compound & symmetry & theory & hole Frohlich coupling \\
\hline
K2TiSe3 & C2/c & ML-r2SCAN+rVV10 and r2SCAN & 2.17 \\
Cs2TeF6 & Fm-3m & ML-DFT-r2SCAN & 21.4 \\
tetragonal AgZn₂InS₄ & I4̄2m & ML-r2SCAN+rVV10 and r2SCAN & 0.94 \\
trigonal Na₂Si(PO₄)₂ & P3̄ & ML-DFT-r2SCAN & 9.7 \\
monoclinic Lu₆Si₄O₁₇ & P2/c & ML-DFT-r2SCAN & 7.8 \\
triclinic HgGa₂Te₃S & P1 & ML-r2SCAN+rVV10 and r2SCAN & 0.66 \\
ZnTiO3 & R-3 & ML-DFT-r2SCAN & 2.85 \\
tetragonal GaScN₂ & P4̄m2 & ML-DFT-r2SCAN & 1.29 \\